Properties predicted by machine learning for materials that may not exist

With ML-r²SCAN shifted to the HSE06 gap, we obtain for KCoClO6 [P312] a real part of the complex refractive index at 589 nm of 2.07.

With ML-r²SCAN+rVV10 shifted to the HSE06 gap, we obtain for Sr3P2F [C2/c] a real part of the complex refractive index at 589 nm of 2.77.